At the ML-r²SCAN+U level, Na₃Nd₂O₁₈Ti₆Y (Pmc2₁, No. 26) (remark: 4f levels left out) shows a predicted E_g^dir of 2.93 eV.
At the ML-r²SCAN+rVV10 shifted to the HSE06 gap level, HO₂Pr (Cmcm, No. 63) shows a refractive index along the c axis at 589 nm of 1.89.
At the ML-r²SCAN+rVV10 level, LuAgTe2 (P3m1) shows a largest phonon band gap of 1 cm-1.
At the ML-r²SCAN level, Al₂CaHfN₄ (Pmn2₁, No. 31) shows an equivalent Debye temperature for the first phonon frequency moment of 818 K.